Machine-learning estimates, not calculations

1. face-centered cubic Ni(110) on Cu3Au-type HfIr3(110): ML-estimated r2SCAN+rVV10 ideal work of separation 4.3 J m-2
2. rhombohedral Pt3Te4(0001) on cubic Mo3Ge(111): ML-estimated r2SCAN+rVV10 ideal work of separation 2.3 J m-2
3. L12-ordered CuAu3(100) on hexagonal Ru(10-10): ML-estimated r2SCAN+rVV10 ideal work of separation 3.9 J m-2
4. P63/mmc Ti2AlC(0001) on P63/mmc MoS2(0001): ML-estimated r2SCAN+rVV10 (remark: this method failed a lab check: work of separation) ideal work of separation 3.2 J m-2
5. cubic BaF2(110) on monoclinic As2Se3(010): ML-estimated r2SCAN+rVV10 ideal work of separation 0.4 J m-2
6. cubic SrHg(111) on cubic V3Ge(100): ML-estimated r2SCAN+rVV10 ideal work of separation 2 J m-2
7. hexagonal LaCu2(0001) on cubic Nb3Ge(111): ML-estimated r2SCAN+rVV10 ideal work of separation 3.9 J m-2
8. tetragonal YSi2(001) on NaCl-type InTe(111): ML-estimated r2SCAN+rVV10 ideal work of separation 1.1 J m-2
9. rhombohedral Bi4Se3(0001) on hexagonal AuSn(0001): ML-estimated r2SCAN+rVV10 ideal work of separation 1 J m-2
10. trigonal CuScS2(11-20) on cubic NbRuSb(100): ML-estimated r2SCAN+rVV10 ideal work of separation 1.9 J m-2
11. TiAl(101)/B-terminated Mo2B(001) interface: ML-estimated r2SCAN+rVV10 (remark: this method has passed no lab check, and failed one on pairs that react) ideal work of separation 4.3 J m-2
12. B2 SmRh(110) on cubic NiMnSb(110): ML-estimated r2SCAN+rVV10 ideal work of separation 2.6 J m-2
13. cubic TmAu(100) on Cu3Au-type NbIr3(100): ML-estimated r2SCAN+rVV10 ideal work of separation 4.5 J m-2
14. hexagonal SrAgP(10-10) on tetragonal TlInSe2(100): ML-estimated r2SCAN+rVV10 ideal work of separation 0.7 J m-2
15. hexagonal FeSn(10-10) on tetragonal TaRu(101): ML-estimated r2SCAN+rVV10 ideal work of separation 3.1 J m-2